Estimates for ideal, clean interfaces

Compound; Method; Remark; W_sep [J/m^2]
rhombohedral ZnPdF6 (01-12) grown on rhombohedral LaAlO3 (0001); ML-predicted r2SCAN+rVV10; -; 1.39
orthorhombic BiTaO4 (010) grown on cubic ZnAl2O4 (111); ML-predicted r2SCAN+rVV10; -; 2.56
I4/mcm Hf2Si(211) on Pm-3m TiRu(110); ML-predicted r2SCAN+rVV10; -; 4.44
rhombohedral RbLaSe2 (0001) grown on cubic NaI (100); ML-predicted r2SCAN+rVV10; -; 0.13
tetragonal CuAl2 (101) grown on hexagonal MgTe (10-10); ML-predicted r2SCAN+rVV10; this method failed a lab check: work of separation; 0.67
cubic Th (110) grown on tetragonal Nb3Si (100); ML-predicted r2SCAN+rVV10; -; 3.17
Ni (001)/N-terminated Ta2N (−12−11) stack; ML-predicted r2SCAN+rVV10; this method has passed no lab check, and failed one on pairs that react; 4.21
tetragonal Ti5Se4 (100) grown on tetragonal Dy2O2Te (103); ML-predicted r2SCAN+rVV10; this method failed a lab check: work of separation; 0.86
cubic Pt (100) grown on cubic Co3O4 (100); ML-predicted r2SCAN+rVV10; this method failed a lab check: work of separation; 2.53
cubic NaH (100) grown on trigonal BaMg2Bi2 (0001); ML-predicted r2SCAN+rVV10; -; 0.51
orthorhombic ZrGe (001) grown on hexagonal Co (10-11); ML-predicted r2SCAN+rVV10; -; 2.99
cubic YSe (100) grown on cubic Li2S (110); ML-predicted r2SCAN+rVV10; this method failed a lab check: work of separation; 0.46
rhombohedral InBO3 (10-11) grown on monoclinic TaON (100); ML-predicted r2SCAN+rVV10; -; 1.05
hexagonal MnSb (10-10) grown on cubic PdGa (100); ML-predicted r2SCAN+rVV10; -; 1.5
Fm-3m TiN(100) on Pnnm CuSe2(101); ML-predicted r2SCAN+rVV10; -; 1.12
hexagonal Sc5Si3 (10-10) grown on orthorhombic CaSnO3 (001); ML-predicted r2SCAN+rVV10; this method failed a lab check: work of separation; 4.37
Ag (001)/4H-type SiC (11−20) stack; ML-predicted r2SCAN+rVV10; this method failed its lab check; 1.89
rhombohedral BaGeF6 (01-12) grown on tetragonal YVO4 (100); ML-predicted r2SCAN+rVV10; -; 0.47
cubic Ta3Al2C (110) grown on cubic ZnSe (110); ML-predicted r2SCAN+rVV10; this method failed a lab check: work of separation; 1.75
cubic Mg2GeO4 (110) grown on hexagonal SrP (10-10); ML-predicted r2SCAN+rVV10; -; 2.43
hexagonal NbN (10-12) grown on rhombohedral B6As (10-11); ML-predicted r2SCAN+rVV10; this method failed a lab check: work of separation; 3.21
P63/mmc Nb2AlC(0001) on Fm-3m CaSe(100); ML-predicted r2SCAN+rVV10; this method failed a lab check: work of separation; 1.38
cubic LuIr2 (100) grown on hexagonal Nb3Te4 (10-10); ML-predicted r2SCAN+rVV10; -; 2.62
P42/mnm IrO2(100) on P63/m Sr3GaN3(10-11); ML-predicted r2SCAN+rVV10; this method failed a lab check: work of separation; 1.63
tetragonal Co2B (101) grown on orthorhombic ScAlN2 (110) [wurtzite (10-10)]; ML-predicted r2SCAN+rVV10; this method failed a lab check: work of separation; 2.32
orthorhombic Cu2SnTe3 (101) grown on orthorhombic Zr2Se (110); ML-predicted r2SCAN+rVV10; -; 2.29
orthorhombic TlF (100) grown on rhombohedral NdAlO3 (10-14); ML-predicted r2SCAN+rVV10; -; 0.38
Fd-3m ZrMo2(110) on Fm-3m Co(110); ML-predicted r2SCAN+rVV10; -; 4.65
CuZn (110)/KCl (110) stack; ML-predicted r2SCAN+rVV10; this method failed a lab check: a work of adhesion's change between two substrates; 0.42
rhombohedral RbYS2 (10-14) grown on cubic Mg2Si (111); ML-predicted r2SCAN+rVV10; -; 0.62
P63/mmc Ta2GaC(0001) on Cmcm FeAl6(001); ML-predicted r2SCAN+rVV10; -; 4.15
orthorhombic CaTi2O4 (001) grown on hexagonal InGaO3 (0001); ML-predicted r2SCAN+rVV10; this method failed a lab check: work of separation; 2.25